* orthorhombic V$_2$B$_3$(010) deposited on tetragonal AgInSe$_2$(103): ML-r²SCAN+rVV10 (remark: this method failed a lab check) separation work 2.65 J m-2
* La4 Rh5 Sc1(110) (P4/mmm, #123): ML-DFT (r2SCAN) electron work function 3.00 eV
* F12 Lu2 Rb3 Sb1 (Pna2$_1$, #33): ML-DFT (r2SCAN) (remark: without LO-TO splitting) highest phonon wavenumber at q = 0 (without LO–TO splitting) 547 cm-1
* Ca$_3$In deposited on HfO$_2$: ML-DFT (r2SCAN) (remark: a learned potential made the glass; this method failed a lab check) effective work function of the metal on the dielectric 3.22 eV